Predictions of a model fitted to DFT for known or invented materials (not first-principles results):

GaN(0001)–PdSb2 interface by ML-r²SCAN with HSE06 band edges (remark: this method failed a lab check) -> electron barrier 0.8 eV